Predictions of a model fitted to DFT for known or invented materials:

Formula & Space group & Case & Theory & Result \\
\hline
CdICl & No. 11 & - & ML-r2SCAN+rVV10 & ΔEf with SOC -1.0 eV atom⁻¹ \\
Mg₃ZnSe₄ & No. 215 & - & ML-r2SCAN+rVV10 & frequency of the highest phonon mode 339 cm-1 \\
Mn₂SnIrO₆(010) slab & No. 14 & from the bulk band edges & ML-HSE06 & electron affinity (EA) 3.8 eV \\
RbDyTe2 & R-3m & - & ML-r2SCAN+rVV10 and r2SCAN & maximum polar-mode LO frequency ωLO 161 cm-1 \\
ZnH₁₈W₇C₁₉SO₄ & No. 4 & - & ML-r2SCAN with spin–orbit coupling & electronic band gap at the r2SCAN+SOC level 1.4 eV \\
Sr₂MgRh₄Sb₃ & No. 115 & - & ML-r²SCAN & total solar absorptance of an opaque surface 43 % \\
Ca₁₁Si₂Ge₈ & No. 62 & - & ML-r2SCAN, of the electrons alone, at long wavelengths & refractive index anisotropy (Δn) 0.15 \\
YLu₇Fe₄Cu₇Sb₂₆ & No. 164 & - & ML-r²SCAN & product of resistivity and mean free path 37 ×10⁻¹⁶ Ω m² \\